Approximate values from a learned model for possibly hypothetical materials (not calculations).

We ran ML-r2SCAN meta-GGA on V₈O₂N₃ (C2/m, #12) and found that its imaginary part of the dielectric constant due to interband transitions at 0.75 eV is 54.
We ran ML-r2SCAN meta-GGA on the Zr-Ti-Nb-Sn compound ZrTiNbSn (Pc, #7) and found that its imaginary part of the dielectric constant due to interband transitions at 0.75 eV is 48.
We ran ML-r2SCAN meta-GGA on the Ba-Pt-Ni compound BaPtNi₁₁ (C2/m, #12) and found that its imaginary part of the dielectric constant due to interband transitions at 0.75 eV is 59.
We ran ML-r2SCAN meta-GGA on In₂BiSbRh₁₂ (P2₁2₁2₁, #19) and found that its imaginary part of the dielectric constant due to interband transitions at 0.75 eV is 73.
When FeCaSrZnO₆ (F4̄3m, #216) is calculated with ML-r2SCAN+U, the imaginary part of the dielectric constant due to interband transitions at 0.75 eV is 5.
When ScHfRh4 (P4/mmm) is calculated with ML-r2SCAN meta-GGA, the imaginary part of the dielectric constant due to interband transitions at 0.75 eV is 43.
We ran ML-r2SCAN meta-GGA on Se₅Cu₃ (Cmmm, #65) and found that its imaginary part of the dielectric constant due to interband transitions at 0.75 eV is 29.
When Ir₂CoGa₄Zn₆Al₂ (R3m, #160) is calculated with ML-r2SCAN meta-GGA, the imaginary part of the dielectric constant due to interband transitions at 0.75 eV is 39.
We ran ML-r2SCAN meta-GGA on the Ba-Sr-Mg-Sn compound Ba₄Sr₁₃MgSn₆ (I4̄m2, #119) and found that its imaginary part of the dielectric constant due to interband transitions at 0.75 eV is 17.
When Nb₄NiSe₄S₄ (F4̄3m, #216) is calculated with ML-r2SCAN meta-GGA, the imaginary part of the dielectric constant due to interband transitions at 0.75 eV is 17.
When the Pd-Rh-Sn compound PdRh₄Sn (F4̄3m, #216) is calculated with ML-r2SCAN meta-GGA, the imaginary part of the dielectric constant due to interband transitions at 0.75 eV is 90.
When the Ca-Cu-Ga compound CaCu₄Ga₂ (I4/mmm, #139) is calculated with ML-r2SCAN meta-GGA, the imaginary part of the dielectric constant due to interband transitions at 0.75 eV is 49.